Machine-learning estimates, not calculations

- Im-3m Nb(100) on P213 RuSi(110): estimated r2SCAN+rVV10 (remark: this method failed a lab check: work of separation) work of separation 4.77 J/m²
- Mo2N (101)/ZnSnSb2 (100) interface: estimated r2SCAN+rVV10 (remark: this method failed a lab check: work of separation) work of separation 2.65 J/m²